Values estimated by a neural network for materials that may not exist (not simulated directly).

Ta3Bi (Pm-3n), (310) surface by ML-r²SCAN → work function Φ 4.0 eV
RbLiLa2S4 (Cmcm) by ML-r2SCAN+rVV10 → electron effective mass 0.7 m0
SrHfO₃/CaTiO₃ heterostructure grown on CaHfO₃(001) by an ML model of a dielectric-dependent hybrid with spin–orbit coupling (remark: this method failed a lab check) → conduction-band offset (second layer minus the first layer) -2.1 eV
La5SiAg3Se3O8 (I-4) by ML-r²SCAN → effective mass of a hole (m*_h) 1.4 m0
Os(0001)–Sb₂O₃(100) interface by ML-r2SCAN+rVV10 with HSE06 band edges → n-type barrier height 1.3 eV
ScMn₂SbO₆ (Pnma, No. 62) by ML-r2SCAN+U → electron effective mass 0.4 m0
Hf₂TeO₆ (P-1, No. 2), vacancy on the Hf sublattice (VHf), in the growth environment that most promotes this defect by ML-r2SCAN with HSE06 band edges (remark: further charges may be stable) → formation energy (E_F = E_g/2) 2.1 eV
Co(0001) contact to 1L-GeS by ML-r2SCAN+rVV10 with HSE06 band edges (remark: this method failed a lab check) → n-type barrier height 1.0 eV
skutterudite iridium triarsenide, (321) face, from the bulk band edges by ML-HSE06 → ionization potential 4.4 eV
ordered Ba₁.₅Sr₁.₅SnAs₄Pb (P2₁/c, No. 14), O substituting for As (OAs) by ML-r2SCAN+rVV10 with HSE06 band edges (remark: further charges may be stable) → E(0/-) - E_VBM 0.5 eV
NiCo₂MnHf₂Ge₄ (P-4m2, No. 115) by ML-r²SCAN → free-carrier plasma frequency 2.4 eV
amorphous Ta71Al29 oxide by ML-r2SCAN+rVV10 (remark: a learned potential made the glass) → ρ 6.6 g/cm³